# Surrogate-model predictions for real and hypothetical materials (not simulated directly)

ML-r2SCAN predicts that the (11-24) facet of GaRuScH2 (P6_3/mmc) has a surface formation energy of 1.24 J/m^2. ML-r2SCAN gives the (114) surface of CaBaCu4 (Immm) a surface formation energy of 0.74 J/m^2. ML-PBEsol gives the (100) facet of RhFe2AlBa2O10 (Cmc2_1) a surface formation energy of 0.83 J/m^2. ML-r2SCAN+rVV10 gives the (211) facet of SnVK2F11 (I422) a surface formation energy of 0.22 J/m^2. ML-PBEsol gives the (110) facet of SnPd2Ru (Fm-3m) a surface formation energy of 1.44 J/m^2. ML-r2SCAN gives the (013) facet of Ti3PdCs12F28 (Immm) a surface formation energy of 0.18 J/m^2. ML-r2SCAN gives the (110) facet of Be3Pd2Co (P4/mmm) a surface formation energy of 2.24 J/m^2. ML-r2SCAN gives the (0001) surface of Ca3Dy8Ga4Si8Pd12Pt (P3) a surface formation energy of 1.26 J/m^2. ML-r2SCAN gives the (101) surface of Ni23OsSi8 (P4/mmm) a surface formation energy of 2.35 J/m^2. ML-r2SCAN+rVV10 predicts that the (021) surface of Ag3HgI3 (C2/m) has a surface formation energy of 0.20 J/m^2. ML-r2SCAN gives the (110) facet of RhNdSi3 (I4mm) a surface formation energy of 1.37 J/m^2. ML-r2SCAN predicts that the (01-12) facet of ReTi3Be4C8 (R-3m) has a surface formation energy of 1.48 J/m^2. ML-r2SCAN predicts that the (0001) surface of Sc2Ta3Hg2C4 (P-3m1) has a surface formation energy of 0.76 J/m^2. ML-r2SCAN gives the (0001) surface of NaScO2 (R-3m) a surface formation energy of 1.12 J/m^2. ML-r2SCAN+rVV10 predicts that the (010) surface of NaCaPaS4 (Imma) has a surface formation energy of 0.53 J/m^2. ML-r2SCAN gives the (211) facet of AlCrRh2 (Fm-3m) a surface formation energy of 2.31 J/m^2. ML-r2SCAN gives the (112) facet of Ga6V5Hf (Cmmm) a surface formation energy of 1.69 J/m^2. ML-r2SCAN+rVV10 predicts that the (112) facet of Tl6Te5Pb3I18Br2 (P4/mnc) has a surface formation energy of 0.21 J/m^2. ML-r2SCAN+rVV10 predicts that the (11-20) facet of Y3ZnK3Te7 (R3m) has a surface formation energy of 0.55 J/m^2. ML-r2SCAN+rVV10 gives the (102) facet of Sc2SbAg (P4/mmm) a surface formation energy of 1.07 J/m^2. ML-r2SCAN gives the (20-21) facet of Ta4Ce4C5N3 (P-3m1) a surface formation energy of 1.64 J/m^2. ML-r2SCAN predicts that the (111) facet of RhNi (Pm-3m) has a surface formation energy of 2.17 J/m^2. ML-PBEsol gives the (112) facet of AgSbSe2 (I4_1/amd) a surface formation energy of 0.30 J/m^2. ML-r2SCAN predicts that the (11-20) facet of Nb2SrO6 (P3m1) has a surface formation energy of 0.97 J/m^2.